Q: What does ML-r2SCAN give for ordered Cs$_{0.5}$Rb$_{0.5}$VF$_6$ [P$\bar{1}$]?
A: The m$_e$* is 35 mₑ.

Q: What does ML-r2SCAN+rVV10 give for Si4H16I4S2O2In [P21/c]?
A: The m$_e$* is 1.46 mₑ.